# Approximate values from a learned model for known or invented materials (not calculations)

We ran ML-r2SCAN on a single F ↔ Pb site swap in PbF2 (plumbous fluoride) (P4_2/mnm) (charge: 0) and found that its energy required to interchange two atoms on nearby lattice sites is 3.31 eV.